Surrogate-model predictions for possibly hypothetical materials.

Within ML-r2SCAN meta-GGA, Lu2O2Se (P-1, #2) (T/K = 300) is found to have an isotopically pure lattice thermal conductivity of 8.2 W/(m K).

Within ML-r2SCAN meta-GGA, La2Nd4O9 (Cmc21, #36) is found to have a bulk modulus of 122 GPa.

Within ML-r2SCAN meta-GGA, Tl6Te (Fd-3m, #227) is found to have a predicted band gap of 0.00 eV.

β-Al0.25Ga1.75O3/β-Ga2O3 on β-Al1.25In0.25Ga0.5O3(001) was studied in an ML model of a dielectric-dependent hybrid + SOC (remark: this method failed a lab check), where its hole barrier from the first layer into the second equals 0.00 eV.

La11ScAlInNi6 (P4/nmm) was studied in ML-DFT (PBEsol), where its resistivity at 300 K equals 138 μΩ cm.

Within ML-r²SCAN+rVV10, Hf0.49Ta0.22Ti0.17Zr0.12O2.11 glass (remark: a learned potential made the glass) is found to have a Young's modulus of 130 GPa.

The (110) surface of BiScO3 (C2/c) (from the bulk band edges) was studied in ML-HSE06 hybrid DFT, where its ionization potential equals 5.99 eV.

Mg2Sn5Se12 (P2/m, #10) was studied in ML-r2SCAN meta-GGA, where its energy of formation equals -0.62 eV per atom.